# A fitted model's guesses for real and hypothetical materials

We ran ML-r2SCAN+rVV10 on Si2Tc4Sn2GeO18 (Pmmn) (temperature: 300) and found that its mean lattice thermal conductivity with one isotope of each element at 300 K by the Boltzmann equation in r2SCAN is 15.8 W/(m K).
When a (01-12)-oriented surface of Bi2Mn2Te (R3m, rhombohedral) is calculated with ML-r2SCAN+rVV10, the surface energy is 0.52 J/m2.
We ran ML-HSE06 with spin-orbit coupling where it matters, over all directions on Ca2MoTeO8 (P2, monoclinic) and found that its electron effective mass is 2.39 m_e.
When single-layer MoSSe (S side down) supported on Ir(100) is calculated with ML-r2SCAN+rVV10 with HSE06 band edges (remark: this method failed a lab check), the electron barrier is 0.75 eV.
We ran ML-r2SCAN+rVV10 with HSE06 band edges on single-layer BiOCl supported on TaC(100) (remark: this method failed a lab check) and found that its electron barrier is -0.49 eV.
When a (332)-oriented surface of Zr4ZnSi (P4/mcc, tetragonal) is calculated with ML-RPBE, the adsorption energy of H by RPBE is -0.98 eV.
When Ba3Cu2Ga9 (Immm, orthorhombic) is calculated with ML-r²SCAN, the predicted band gap is 0.00 eV.
When amorphous In50Ga2Se48 is calculated with ML-r2SCAN+rVV10 (remark: a learned potential made the glass), the Young's modulus is 38.3 GPa.